* Sc6Sn2B [Fm-3m]: ML-DFT-r2SCAN cohesion energy 4.70 eV per atom
* NaTa3O8 [Cmcm, no. 63]: ML-DFT-r2SCAN cohesion energy 6.94 eV per atom
* CuAlSi2TeS5 [P2]: ML-r²SCAN+rVV10 cohesion energy 4.23 eV per atom
* CsScGa2Se2O2 [C2/c, no. 15]: ML-DFT-r2SCAN cohesion energy 4.49 eV per atom
* MgU6Mn2Co2 [Pm, no. 6]: ML-DFT-r2SCAN cohesion energy 4.58 eV per atom
* SrCuSi2O6 [P1, no. 1]: ML-r²SCAN+rVV10 cohesion energy 5.96 eV per atom
* Co3CuGe4 [R3, no. 146]: ML-DFT-r2SCAN cohesion energy 4.18 eV per atom
* Ba6Al5N [R-3c]: ML-DFT-r2SCAN cohesion energy 3.30 eV per atom